Surrogate-model predictions

ML-estimated r2SCAN+rVV10 run on Sb₂O₃(100) with a Pt(111) overlayer (remark: this method failed a lab check: a work of adhesion's change between two substrates) finished: work of separation = 0.9 J/m^2
ML-estimated r2SCAN+rVV10 run on Be(0001) on SrO(001) (rock salt structure) (remark: this method failed a lab check: a work of adhesion's change between two substrates) finished: work of separation = 0.75 J/m^2
ML-estimated r2SCAN+rVV10 run on film of ZrTe₂(0001) on PdTe(0001) finished: work of separation = 1.22 J/m^2
ML-estimated r2SCAN+rVV10 run on film of Ti₅Si₃(101̄0) on Fe₃Al₂Si₄(010) finished: work of separation = 3.69 J/m^2